Surrogate-model predictions

{"compound": "TiO2", "space_group": "P42/mnm", "system": "interstitial lutetium diffusion, rutile, charge +3", "method": "surrogate HSE06", "hopping barrier for long-range diffusion [eV]": 1.62}
{"compound": "ZrO2", "space_group": "P42/nmc", "system": "interstitial Te diffusion, tetragonal, charge -2", "method": "ML-estimated r2SCAN", "migration enthalpy [eV]": 1.49}
{"compound": "wurtzite ZnO", "system": "Ba_Zn-Sn_Zn pair", "method": "ML-predicted HSE06", "remark": "shallow levels aren't counted", "position of the +2/+1 level above the VBM [eV]": 2.43}
{"compound": "MgO", "system": "vacancy-mediated Sr_Mg (V_Mg partner), q = -2, rock-salt", "method": "estimated HSE06", "long-range migration barrier [eV]": 2.41}
{"compound": "MoS2", "system": "P_int with charge +1, bulk 2H", "method": "ML-estimated HSE06", "hopping barrier for long-range diffusion [eV]": 0.94}
{"compound": "cubic BN", "system": "Si on B's site next to interstitial Fe", "method": "ML-predicted HSE06", "remark": "shallow levels aren't counted", "+3/+2 thermodynamic level (from VBM) [eV]": 0.68}
{"compound": "zinc-blende ZnSe", "system": "one Ti atom in place of a host Zn atom and Mn substituting for Zn side by side", "method": "ML-predicted HSE06", "binding energy at E_F = mid-gap [eV]": 0.29}
{"compound": "wurtzite BeO", "system": "Cl-on-O substitution and one C atom in an interstitial position on neighbouring sites", "method": "estimated HSE06", "energy released by the reaction Cl_O(+1) + C_i(+2) → Cl_O–C_i(+3) [eV]": -1.09}
{"compound": "HfZrO4", "space_group": "Pc", "system": "V_O defect and the P_Zr substitutional defect side by side, an ordered alloy", "method": "estimated HSE06", "complex binding energy, P_Zr(-1) + v_O(-1) → P_Zr–v_O(-2) [eV]": 1.43}
{"compound": "wurtzite AlN", "space_group": "P63mc", "system": "P at a site normally held by N as a nearest neighbour of a single Fe atom replacing Al", "method": "estimated HSE06", "remark": "shallow levels aren't counted", "transition level below conduction band (+4/+3) [eV]": 5.57}
{"compound": "Si2N2O", "space_group": "Cmc21", "system": "O on the N sublattice directly beside W on the Si sublattice", "method": "ML-estimated HSE06", "binding energy of the neutral pair [eV]": 1.8}
{"compound": "monoclinic HfO2", "system": "complex of substitutional beryllium on the hafnium sublattice and an iron atom occupying a hafnium site", "method": "estimated HSE06", "remark": "shallow levels aren't counted", "location of ε(-1/-2) above the valence band edge [eV]": 1.74}
{"compound": "bixbyite In2O3", "space_group": "Ia-3", "system": "substitutional B on the In site adjacent to one Ca atom in place of a host In atom", "method": "ML-predicted HSE06", "remark": "shallow levels aren't counted", "ε(0/-1) referenced to the valence band edge [eV]": 1.23}
{"compound": "Al2O3", "space_group": "C2/m", "system": "-1 state of I_int, θ-phase", "method": "ML-r2SCAN", "long-range migration barrier [eV]": 1.01}
{"compound": "germanium", "system": "vacancy of Ge next to interstitial Cu", "method": "surrogate HSE06", "remark": "shallow levels aren't counted", "transition level above valence band (0/-1) [eV]": 0.16}
{"compound": "diamond cubic Si", "space_group": "Fd-3m", "system": "Ag on Si's site next to In on Si's site", "method": "estimated HSE06", "binding energy in the neutral charge state [eV]": 1.4}
{"compound": "zinc-blende GaAs", "space_group": "F-43m", "system": "Li_Ga-N_As complex", "method": "surrogate HSE06", "remark": "shallow levels aren't counted", "location of ε(0/-1) above the valence band edge [eV]": 0.06}
{"compound": "β-Si3N4", "system": "C on N's site next to interstitial Li", "method": "ML-estimated HSE06", "remark": "shallow levels aren't counted", "thermodynamic charge transition level (+1/0) from the valence band [eV]": 1.05}
{"compound": "wurtzite GaN", "system": "interstitial Ga directly beside a single Li interstitial", "method": "surrogate HSE06", "fixed-charge binding energy for Ga_i(+1) + Li_i(+1) → Ga_i–Li_i(+2) [eV]": -0.11}
{"compound": "SiC", "space_group": "#216", "system": "interstitial vanadium diffusion, 3C, 4+ charge state", "method": "estimated DFT (r2SCAN)", "migration barrier [eV]": 3}
{"compound": "zinc-blende GaP", "system": "extra, interstitial Co atom beside a Be atom at an interstitial site", "method": "ML-estimated HSE06", "binding energy of the complex formed via Be_i(0) + Co_i(0) → Be_i–Co_i(0) [eV]": 0.59}
{"compound": "antiferrodistortive SrTiO3", "system": "germanium in place of one titanium atom paired with a carbon interstitial", "method": "ML-estimated HSE06", "remark": "shallow levels aren't counted", "position of the -1/-2 level above the VBM [eV]": 3.3}
{"compound": "β-Ga2O3", "system": "W on Ga's site next to interstitial Li", "method": "surrogate HSE06", "remark": "shallow levels aren't counted", "transition level for +2/+1 relative to the VBM [eV]": 3.12}
{"compound": "2H-WSe2", "space_group": "P63/mmc", "system": "Re_W-Zr_W complex", "method": "surrogate HSE06", "binding energy (positive if they attract) (Fermi level at mid-gap) [eV]": 0.87}